| Compound | Symmetry | System | Method | Remark | Result |
|---|---|---|---|---|---|
| Ni4GdB | P6/mmm | - | ML-DFT-r2SCAN | - | resistivity at 300 K 20.1 μΩ cm |
| ZnSrBaS3 | Pnma | - | ML-r2SCAN+rVV10 | - | hole mass 1.22 m_e |
| melt-quenched amorphous Al0.42Si0.33Sc0.25O1.665 | - | - | ML-DFT-r2SCAN | a learned potential made the glass | formation energy -3.19 eV/atom |
| NbAg3Se4 | Aea2 | Se self-interstitial, growth conditions giving the lowest defect formation energy | ML-r2SCAN+rVV10 with HSE06 band edges | further charges may be stable | formation energy with Fermi level in mid gap 0.92 eV |